Values estimated by a neural network for materials that may not exist (not simulated directly).

Q: What does ML-DFT-r2SCAN give for La3Lu5Pb4 (Pm)?
A: The E_form is -0.6 eV per atom.

Task: estimate the ML-DFT-r2SCAN result for Hf2 La3 Rh1 (Cmmm).
Answer: compression modulus 53 GPa

Q: What does ML-DFT-r2SCAN give for Ga1 Ge1 N3 Zn1 (Cc)?
A: The hole effective mass is 1.2 m_0.

Task: estimate the ML-DD-RSH-CAM result for the Cl_O defect in N2 O6 Pd1 (P21/c) (remark: further charges may be stable).
Answer: (-/0) thermodynamic transition level above the valence band edge 3.7 eV

Task: estimate the ML-r2SCAN+rVV10 result for Ge1 Nb1 Se6 (I4/m).
Answer: G 20 GPa

Q: What does ML-DFT-r2SCAN give for O6 Pb1 Sr2 Ti1 (Cm)?
A: The E_form is -2.7 eV per atom.

Task: estimate the ML-DFT-r2SCAN result for the As–Te exchange defect in As2 Ge3 Te6 (P63mc) (charge: 0).
Answer: site-exchange energy for two neighboring atoms 0.2 eV

Task: estimate the ML-DFT-HSE06 result for S8 V2 Zn3 (C2/c).
Answer: predicted band-gap energy 1.4 eV

Q: What does ML-DFT-r2SCAN give for the CrSi3/HfO2 interface (remark: a learned potential made the glass; this method failed a lab check)?
A: The gate electrode EWF is 3.8 eV.

Task: estimate the ML-r2SCAN, quasi-harmonic to first order result for Al1 Pb1 S4 Sc1 (C2/m).
Answer: r2SCAN-calculated average linear thermal expansivity at room temperature 12 10⁻⁶/K

Q: What does ML-r2SCAN with HSE06 band edges give for the H_i defect in Cd1 Cu2 S2 Si1 Te2 (Fmm2) (at the defect's most favorable μ limit) (remark: further charges may be stable)?
A: The formation energy ΔE_f with the Fermi level at the center of the bandgap is 1.6 eV.

Task: estimate the ML-DFT-PBEsol result for C3 Li2 Mo4 N6 Ru6 (Ima2).
Answer: E_form -0.3 eV per atom

Q: What does ML-DFT-r2SCAN give for Ra2ZrH8 (Pnma)?
A: The E_form is -0.5 eV per atom.

Q: What does ML-r2SCAN+rVV10 with HSE06 band edges give for the Mg(0001)/1L MoSSe (S side down) contact (remark: this method failed a lab check)?
A: The Φ_Bn is 0.3 eV.

Q: What does an ML model of a learned potential give for amorphous Si65Y27Al8 oxide?
A: The dens. is 3.1 g/cm3.

Task: estimate the ML-r2SCAN0 result for As1 Ba1 Cu2 La1 S5 (P-1).
Answer: ε(0) 13